Surrogate-model predictions

cubic Ir(110) on a hexagonal Zr₅Ge₃(101̄0) substrate | estimated r2SCAN+rVV10 | work of interfacial separation: 5.47 J m-2
D03 LaMg₃(100) on an orthorhombic RuP₂(101) substrate | estimated r2SCAN+rVV10 (remark: this method failed a lab check: work of separation) | work of interfacial separation: 2.72 J m-2